Surrogate-model predictions for known or invented materials

Calculations on the (1-10) surface of SbSi3 [P-1] with ML-DFT (r2SCAN) yield a VBM depth below vacuum of 4.89 eV.
With ML-DFT (r2SCAN), we obtain for the (10-1) surface of Na4Se3O9 [C2] a VBM depth below vacuum of 6.38 eV.
Calculations on the (102) surface of CaHgBe2Te4 [I-42m] with ML-r2SCAN+rVV10 yield a VBM depth below vacuum of 5.41 eV.
With ML-r2SCAN+rVV10, we obtain for the (112) surface of Ba3Sr3B2N6 [P4/mmm] a VBM depth below vacuum of 1.90 eV.
With ML-r2SCAN+rVV10, we obtain for the (210) surface of KBrO3 [P4332] a VBM depth below vacuum of 6.59 eV.
With ML-DFT (r2SCAN), we obtain for the (10-10) surface of Zn3P3I3Br5 [P63/mmc] a VBM depth below vacuum of 5.82 eV.
With ML-DFT (r2SCAN), we obtain for the (010) surface of CsPrCdS3 [Cmcm] (remark: 4f levels left out) a VBM depth below vacuum of 3.67 eV.
With ML-r2SCAN+U, we obtain for the (11-20) surface of YF3 [R-3c] a VBM depth below vacuum of 9.50 eV.
With ML-DFT (r2SCAN), we obtain for the (110) surface of Be9Al2B3N11 [P4/mmm] a VBM depth below vacuum of 4.67 eV.
With ML-DFT (r2SCAN), we obtain for the (100) surface of EuInO3 [Pnma] a VBM depth below vacuum of 5.60 eV.
Calculations on the (11-20) surface of MgO [P63mc] with ML-DFT (r2SCAN) yield a VBM depth below vacuum of 5.75 eV.
Calculations on the (01-12) surface of ZnGe4(AsO4)6 [R-3] with ML-DFT (r2SCAN) yield a VBM depth below vacuum of 8.34 eV.
With ML-DFT (r2SCAN), we obtain for the (11-20) surface of GeSb2Se4 [R3m] a VBM depth below vacuum of 4.98 eV.
With ML-DFT (r2SCAN), we obtain for the (001) surface of NaLa5Te8 [I-4] a VBM depth below vacuum of 4.88 eV.
With ML-DFT (r2SCAN), we obtain for the (111) surface of KGaOCl2 [Pbcm] a VBM depth below vacuum of 6.72 eV.
With ML-r2SCAN+rVV10, we obtain for the (110) surface of TaC2O6 [Imma] a VBM depth below vacuum of 7.73 eV.
With ML-DFT (r2SCAN), we obtain for the (10-14) surface of Tl8Si5O14 [R-3c] a VBM depth below vacuum of 5.19 eV.
With ML-DFT (r2SCAN), we obtain for the (100) surface of CuAsS2 [Pna21] a VBM depth below vacuum of 5.02 eV.
Calculations on the (001) surface of ordered InAs0.5P0.5 [I-42d] with ML-r2SCAN+rVV10 yield a VBM depth below vacuum of 5.08 eV.
Calculations on the (0001) surface of CuGaOS [P3m1] with ML-DFT (r2SCAN) yield a VBM depth below vacuum of 4.82 eV.
Calculations on the (100) surface of Si3N4 [Pnma] with ML-DFT (r2SCAN) yield a VBM depth below vacuum of 6.30 eV.
With ML-DFT (r2SCAN), we obtain for the (311) surface of CsSrBiO3 [P213] a VBM depth below vacuum of 3.69 eV.
Calculations on the (11-20) surface of C9H14AgN5S3 [P63/m] with ML-r2SCAN+rVV10 yield a VBM depth below vacuum of 5.19 eV.
With ML-r2SCAN+D4, we obtain for the (010) surface of Ba6Hf5TiO18 [C2/m] a VBM depth below vacuum of 5.29 eV.